orthorhombic YCo2RhB2 (Cmmm); ML-DFT-r2SCAN; estimated band gap: 0.00 eV
amorphous Si48Al29Ta17P6 oxide; ML-r²SCAN with HSE06's shift (remark: a learned potential made the glass; this method failed a lab check); estimated Tauc gap: 5.32 eV
orthorhombic CsDyCdTe3 (Cmcm), temperature: 300; ML-r²SCAN+rVV10; mean lattice thermal conductivity with one isotope of each element at 300 K by the Boltzmann equation in r2SCAN: 1.00 W/(m K)
monoclinic Be8Tl2SiSn2Te14 (Cm); ML-r²SCAN+rVV10; estimated band gap: 0.48 eV
V3Re2C (P4132), (211) surface; ML-DFT-r2SCAN; work function: 4.18 eV
rhombohedral Rb2Hf6N9 (R-3), (0001) surface plane; ML-r²SCAN+rVV10; surface energy: 0.42 J/m²
triclinic SrYO(BO3) (P-1), neutral O vacancy, at the O-rich extreme; ML-DFT-r2SCAN; formation energy: 6.25 eV
niobium in nickel at 400 K; ML-DFT-r2SCAN; free energy of segregation to grain boundaries: -0.62 eV
CuMoO4 (P-1); ML-DFT-HSE06; electronic permittivity: 4.63
BaTc/a-HfO2 gate stack, with 4.5 interfacial O atoms per nm²; ML-DFT-r2SCAN (remark: a learned potential made the glass); unrelaxed work of separation: 2.56 J/m²
P21/c MoO2(010) on Fm-3m HgPo(100); ML-r²SCAN+rVV10 (remark: this method failed a lab check); work of separation: 0.47 J/m²
Fm-3m NaCl(100)/Pn-3m Ag2O(100) junction; ML-r²SCAN+rVV10 (remark: this method failed a lab check); work of separation: 0.68 J/m²
triclinic ZnSbF7 (P-1); ML-DFT-r2SCAN; bulk modulus: 20.3 GPa
a-As0.34Te0.21Se0.2Si0.15Ge0.1; ML-DFT-HSE06 (remark: a learned potential made the glass); estimated gap without tail states: 1.76 eV
Ni(110)–1L ZrSe2 interface; ML-r²SCAN+rVV10 with HSE06 band edges (remark: this method failed a lab check); electron barrier: 0.35 eV
AgTeMo2O6F5 (C2); ML-DFT-HSE06; estimated band gap: 3.50 eV